Estimates, from a fitted model

For each compound: ML-estimated Debye temperature [K]; ML-estimated hardness [GPa]; ML-estimated enthalpy of formation [eV/atom]
Zn2CoSr2As2O2, 252, 4.85, -1.45
Pr2Li3, 208, 0.79, -0.03
CeRu4Si4, 407, 10.4, -0.76
GeSe1.98O0.02, 179, 1.91, -0.35
NiY2SrO5, 420, 7.7, -3.10
SmSbPd, 255, 4.22, -1.21
MnSe0.87S0.13 (P4/nmm), 230, 1.63, -0.83
Ti2Zr, 305, 2.59, -0.04